ML-r²SCAN+rVV10 predicts that Y2CrBi4BS (P1) has an estimated band gap of 0.0 eV.
ML-r2SCAN meta-GGA predicts that BaY4Cu4Pd (P4/m) has an estimated band gap of 0.0 eV.